crystal; functional; remark; conduction band lineup (Ba0.5Sr0.5HfO3 measured from CaHfO3) [eV]
CaHfO3/Ba0.5Sr0.5HfO3 on KTa0.5Nb0.5O3(001); an ML model of a dielectric-dependent hybrid + spin-orbit coupling; this method failed a lab check; -0.73